Rough figures, taken from calculations and perturbed at random

Crystal & Symmetry & System & Theory & Fixed-charge binding energy (q = +2) [eV] \\
\hline
cubic Y2O3 & Ia-3 & single N atom replacing O adjacent to an empty O lattice site & approximate HSE06 & 0.3 \\